Estimates, from a fitted model

Columns: ML-estimated c-axis lattice constant [Å]; ML-estimated coefficient of thermal conductivity [W/(m K)]
GdCo₃.₇₂Ni₁.₂₈ (P6/mmm), 5.59, 19
Y₆CoTe₂ (P6̄2m), 3.937, 1.9
Tb2Mn2Si (P4/mbm), 5.28, 2.9
SrZn₃P₂H₂O₁₀ (R3̄m), 12.28, 1.7
Cr0.45Pt5.55P (P4/mmm), 7.88, 11
Mn₀.₅₈Fe₀.₄₂CO₃ (R3̄c), 16.86, 3.6
K₃NiF₅ (P4/ncc), 9.76, 2.5
CaCdGe₂As₄ (I4̄), 9.18, 2.2
PrSn₂Rh₂ (I4/mmm), 11.21, 16
ErBH₆ (R3̄m), 8.90, 3.7
Nb₀.₃₄Ti₀.₆₆S₂ (P3̄m1), 7.89, 4.8
Ti₀.₈W₀.₂Al₃ (I4/mmm), 11.48, 22
In2NiSe4 (P-3m1), 17.11, 2.5
CoV2Mg3H2O10 (R-3m), 11.00, 2.9
Ta₃.₂₅Nb₁.₇₅Si₃ (I4/mcm), 5.58, 21
K₃Y₂Cl₉ (P6₃/m), 9.57, 1.3
TaZn₁₂ (I4/mmm), 6.30, 33
Nd₃Ni₁₁B₄ (P6/mmm), 8.80, 25
Sr₂NbVO₆ (I4/mmm), 10.66, 3.4
Sn0.1Mn0.9I2 (P63mc), 11.54, 0.9
CdAuS (P6₃/mmc), 9.80, 1.6
SrTi(BO₃)₂ (R3̄), 16.34, 5.4
Cd₃Pt (P6₃/mmc), 5.65, 56
Sm₂Mn₃Au₉Se₇ (P6̄), 5.90, 0.9
CsSn0.2Ge0.8Br3 (R3m), 11.85, 0.38
La4Si2Se3O7 (I41/amd), 11.23, 3.1
CaP₇O₁₂ (R3̄), 13.00, 3.4
MnGe₅As (P4/mmm), 7.49, 8
TlAgF₃ (I4/mcm), 13.17, 0.70
Sr₆Ca₄Si₆Br₂O₂₁ (P6₃/m), 6.13, 1.7
Na₇SbO₆ (R3), 10.30, 2.8
CN₀.₉Ge₀.₁I (R3̄m), 9.05, 2.5